- VN(100)/RbYS2(0001) interface, lattice match 2: ML-r²SCAN+rVV10 with HSE06 band edges (remark: this method failed a lab check) n-type SBH 2.92 eV